{"formula": "V2SiC", "sg": "P63/mmc", "case": "(11-21) surface", "xc": "ML-r2SCAN meta-GGA", "surface energy [J/m²]": 2.36}